# Predictions of a model fitted to DFT for materials that may not exist

1. Tl20Mo2Ru3O20 (space group P2_1, No. 4): ML-r²SCAN bulk modulus 21.2 GPa
2. Br in Au at 850 K: ML-r²SCAN free energy of segregation to grain boundaries -0.53 eV
3. CuMn(SeO4)2 (space group C2/m, No. 12): ML-r²SCAN hole mass 5.6 m_e
4. AlAs0.5625P0.4375/Ge on GaAs(001): ML-HSE06+SOC (remark: this method failed a lab check) hole barrier from the first layer into the second -1.38 eV
5. Tl3(B12H12)I (space group R-3m, No. 166): ML-r²SCAN hole mass 1.55 m_e
6. MgZnGe2As4 (space group I-4, No. 82), Zn-on-Mg antisite defect, in the growth that favours it most: ML-r2SCAN+rVV10 with HSE06 band edges (remark: further charges may be stable) formation energy with Fermi level in mid gap -0.06 eV
7. TlMgFeSi2HfO8 (space group C2/m), (001) surface: ML-RPBE adsorption energy of H by RPBE 0.47 eV
8. amorphous Si47Ga36S17: ML-r2SCAN+D3 (remark: a learned potential made the glass) formation energy -0.38 eV/atom
9. NdCu9Al2 (space group I4_1/amd, No. 141): ML-r²SCAN shear modulus 44.4 GPa
10. CsAgZnTe2 (space group P2_1/c, No. 14): ML-r2SCAN+rVV10 hole mass 0.72 m_e
11. Zn3P2SeO7 (space group P212121), Zn vacancy, in the growth that favours it most: ML-r2SCAN with HSE06 band edges (remark: further charges may be stable) formation energy with Fermi level in mid gap 1.67 eV
12. glassy GaSiTe (atomic ratio Ga:Si:Te = 20:19:61): ML-r2SCAN+D3 (remark: a learned potential made the glass) estimated gap without tail states 1.31 eV
13. (10-12)-oriented ScAu3Al2 surface (space group P6_3/mmc, No. 194): an ML model of the study of adsorption in HSE06+D4 (starting from r2SCAN's structures) adsorption energy of N by HSE06+D4 -0.92 eV
14. SmCo3P2 (space group Pmmn), (021) surface: an ML model of the study of adsorption in HSE06+D4 (starting from r2SCAN's structures) adsorption energy of O by HSE06+D4 -1.05 eV
15. ZnSe/Hg0.1875Mg0.8125S heterojunction (substrate: InAs0.6875Sb0.3125(001)): ML-HSE06+SOC (remark: this method failed a lab check) electron barrier from the first layer into the second 0.16 eV
16. InAs/In0.375Al0.625As heterojunction (substrate: InP(001)): ML-HSE06+SOC (remark: this method failed a lab check) hole barrier from the first layer into the second 0.42 eV
17. LiAgTe (space group R-3), Li migration by the vacancy mechanism, charge: 1, path: the easiest: ML-r2SCAN on a learned potential's paths migration barrier 0.35 eV
18. Ca2RhCu (space group P21/m): ML-r²SCAN bulk modulus 49.9 GPa
19. β-Al0.25Ga1.75O3/β-Al1.25In0.25Ga0.5O3 heterojunction (substrate: β-Al1.25In0.5Ga0.25O3(−201)): an ML model of a dielectric-dependent hybrid+SOC (remark: this method failed a lab check) hole barrier from the first layer into the second 0.13 eV
20. Y2Cu5Bi (space group P4/mmm): ML-r²SCAN plasma frequency 3.94 eV
21. Zn3Ta2O8 (space group R-3m), (10-11) surface: ML-r²SCAN ionization potential 7.04 eV
22. Ca5Au2/Ge(110) stack: ML-r2SCAN with HSE06 band edges (remark: this method failed a lab check) electron barrier 0.59 eV
23. crystalline PtRu/a-ZrO2 interface: ML-r²SCAN (remark: a learned potential made the glass) unrelaxed work of separation 1.59 J/m²
24. glassy GeSiSe (atomic ratio Ge:Si:Se = 55:14:31): ML-r2SCAN with HSE06's shift (remark: a learned potential made the glass; this method failed a lab check) estimated Tauc gap 0.73 eV